the In0.25Al0.125Ga0.625N/InN interface on AlN(0001) was studied in ML-HSE06 with spin–orbit coupling, where its predicted bandgap of the first layer equals 2.38 eV.